Estimates for ideal, clean interfaces

## Fm-3m Cu(110) on Fm-3m ScSb(100)
estimated r2SCAN+rVV10 results
W_sep: 1.8 J/m2

## tetragonal ZrAl₃(101)/cubic HfO₂(110) junction
estimated r2SCAN+rVV10 results
remark: this method failed a lab check: work of separation
W_sep: 1.6 J/m2

## hexagonal Nb₃S₄(101̄0)/rhombohedral NiS(022̄1) junction
estimated r2SCAN+rVV10 results
W_sep: 1.8 J/m2

## cubic PtSn₂(111)/tetragonal CoPt(100) junction
estimated r2SCAN+rVV10 results
W_sep: 2.5 J/m2

## cubic V₃Sb(110)/cubic GaP(110) junction
estimated r2SCAN+rVV10 results
remark: this method failed a lab check: work of separation
W_sep: 3.9 J/m2

## orthorhombic BaCu₂S₂(001)/rhombohedral TlBiS₂(101̄4) junction
estimated r2SCAN+rVV10 results
W_sep: 1.2 J/m2

## cubic Cu(110)/cubic Nb₃Te(111) junction
estimated r2SCAN+rVV10 results
W_sep: 3.8 J/m2

## cubic TiW(100) [bcc (100)]/cubic CeO₂(110) junction
estimated r2SCAN+rVV10 results
remark: this method failed a lab check: work of separation
W_sep: 2.9 J/m2

## Zn(0001) on Nb₂C(0001)
estimated r2SCAN+rVV10 results
remark: this method has passed no lab check, and failed one on pairs that react
W_sep: 3.4 J/m2

## cubic PdGa(110)/rhombohedral BaTiF₆(101̄0) junction
estimated r2SCAN+rVV10 results
remark: this method failed a lab check: work of separation
W_sep: 0.3 J/m2

## cubic TmTl(111)/cubic Au(111) junction
estimated r2SCAN+rVV10 results
W_sep: 2.6 J/m2

## Pnma GeSe(001) on I4/mmm Ba4As2O(001)
estimated r2SCAN+rVV10 results
W_sep: 1.1 J/m2

## Cmmm Nb5B6(010) on P63/mmc CuS(0001)
estimated r2SCAN+rVV10 results
W_sep: 3.8 J/m2

## Fm-3m Cu(100) on P63/mmc Ti(0001)
estimated r2SCAN+rVV10 results
W_sep: 4.3 J/m2

## Pt(111) on V-terminated V₃Si(001)
estimated r2SCAN+rVV10 results
remark: this method has passed no lab check, and failed one on pairs that react
W_sep: 5 J/m2

## rhombohedral InSe(0001)/orthorhombic SrZnO₂(001) junction
estimated r2SCAN+rVV10 results
W_sep: 0.5 J/m2

## orthorhombic W₂C(111)/hexagonal ThIr₅(112̄1) junction
estimated r2SCAN+rVV10 results
W_sep: 4.9 J/m2

## Fm-3m Fe3Si(100) on P4/mbm V3B2(201)
estimated r2SCAN+rVV10 results
W_sep: 4.8 J/m2

## hexagonal Ti₂AlC(0001)/cubic NbN(100) junction
estimated r2SCAN+rVV10 results
W_sep: 3.7 J/m2

## orthorhombic AlGaN₂(100) [wurtzite (11-20)]/orthorhombic MgSiN₂(010) junction
estimated r2SCAN+rVV10 results
W_sep: 4.9 J/m2

## Fm-3m Th(111) on Fm-3m PbS(100)
estimated r2SCAN+rVV10 results
remark: this method failed a lab check: work of separation
W_sep: 2.1 J/m2

## Pnnm Zr2Se(110) on P63/mmc AuSn(10-11)
estimated r2SCAN+rVV10 results
W_sep: 2.7 J/m2

## Cu(001) on WSi₂(001)
estimated r2SCAN+rVV10 results
remark: this method has passed no lab check, and failed one on pairs that react
W_sep: 3.4 J/m2

## tetragonal BaNb₇O₉(001)/TaN(101̄0) [P6̄m2] junction
estimated r2SCAN+rVV10 results
W_sep: 1.9 J/m2